All values below are estimates from a machine-learned model of what the named method would give, not calculations or measurements. Some random noise has been added.

The ML-estimated r²SCAN value of the interface segregation energy (lowest-energy interface site minus semiconductor bulk site) for the C_i defect at the Ge (001) face beneath a layer of YGe (remark: an idealized interface) is -3.2 eV.
ML-estimated HSE06 binding energy (positive if they attract) (between neutral defects) for a pair made of As substituting for Se and Ti at an interstitial site in 2H-tungsten(IV) selenide (P6$_3$/mmc, #194): about 2.21 eV.
If you need the complex binding energy for neutral defects (energy cost of separating the pair) for Ni at an interstitial site complexed with Re at the Al position in theta-aluminum(III) oxide, ML-estimated HSE06 gives about 1.94 eV.
The interfacial segregation energy obtained with ML-estimated r²SCAN for Bi on the Si sublattice at the boundary between SiGe (001) and a film of OsO2 (remark: an idealized interface) is -1.4 eV.
